* Ba2InAg6 (P6/mmm, No. 191): ML-r2SCAN meta-GGA C44 15.5 GPa
* Ba3Mg3Sc8Ga3Co6Pd8 (Pm, No. 6): ML-r2SCAN meta-GGA minimum unscreened plasma energy over polarizations 1.29 eV
* Si2H6N2Te (P-1): ML-r2SCAN+rVV10 ∂Eg/∂p -145 meV/GPa
* Ti13O22 (P-1, No. 2): ML-r2SCAN+U C44 83.8 GPa
* Mn2Co3IrSi2 (P-4m2, No. 115): ML-r2SCAN meta-GGA magnitude of the spin polarization at the Fermi level 95.9 %
* Sc2Cu2Al (P4/mbm): ML-r2SCAN meta-GGA vm 3.35 km s⁻¹
* Mn12Si11O32(CO4) (P1, No. 1): ML-HSE06 hybrid DFT E(lowest non-FM order) − E(FM) -15 meV per magnetic atom
* Dy3Pt2Ga9 (Immm): ML-r2SCAN meta-GGA Fermi-surface rms average of vF 5.88 ×10⁵ m/s
* K2NiF4-type potassium tetrafluoromanganate(II): ML-r2SCAN+U Debye temperature ΘD based on the mean phonon frequency ⟨ω⟩ 363 K
* K2CaZrSi2O7F2 (P21/c, No. 14): ML-r2SCAN meta-GGA hole DOS effective mass 7.2 m_e
* Ba4RaMnSe8B4O28 (Fmm2, No. 42): ML-PBE0 magnetization 0.077 T
* Sr3Ag4Ga4 (Immm), neutral Sr vacancy: ML-r2SCAN meta-GGA change in net magnetic moment per vacancy 0.003 Bohr magnetons